Machine-learning estimates, not calculations

P-62m TaN(10-10) on P63/mmc NiAs(10-10) / ML-estimated r²SCAN+rVV10 / ideal work of separation: 2.4 J m-2
Fm-3m LaTe(100) on P63mc BeO(11-20) / ML-estimated r²SCAN+rVV10 (remark: this method failed a lab check: work of separation) / ideal work of separation: 0.54 J m-2
tetragonal TiGa3(001) on a hexagonal NbSi2(10-11) substrate / ML-estimated r²SCAN+rVV10 / ideal work of separation: 3.12 J m-2
rock-salt NiO(100) on a monoclinic Pb2O3(10-1) substrate / ML-estimated r²SCAN+rVV10 / ideal work of separation: 1.11 J m-2
tetragonal WSi2(101) on an orthorhombic YF3(010) substrate / ML-estimated r²SCAN+rVV10 (remark: this method failed a lab check: work of separation) / ideal work of separation: 0.29 J m-2
P63mc PbI2(0001) on R-3m Sr3P2O8(0001) / ML-estimated r²SCAN+rVV10 / ideal work of separation: 0.22 J m-2
hexagonal NiSb(10-11) on a tetragonal GeO2(110) substrate / ML-estimated r²SCAN+rVV10 (remark: this method failed a lab check: work of separation) / ideal work of separation: 1.14 J m-2
orthorhombic Hf3AlN(001) on a monoclinic LaNbO4(110) substrate / ML-estimated r²SCAN+rVV10 (remark: this method failed a lab check: work of separation) / ideal work of separation: 1.37 J m-2
α-Ti3SiC2(0001) on a polar orthorhombic ZrO2(110) substrate / ML-estimated r²SCAN+rVV10 (remark: this method failed a lab check: work of separation) / ideal work of separation: 2.83 J m-2
RuAl(110) on LiGaO2(100) (β-NaFeO2 structure) / ML-estimated r²SCAN+rVV10 (remark: this method failed a lab check: a work of adhesion's change between two substrates) / ideal work of separation: 1.91 J m-2
monoclinic Nb6C5(021) on a face-centered cubic Au(110) substrate / ML-estimated r²SCAN+rVV10 / ideal work of separation: 2.76 J m-2
cubic SrMg(110) on a tetragonal Zr3Te(110) substrate / ML-estimated r²SCAN+rVV10 / ideal work of separation: 1.95 J m-2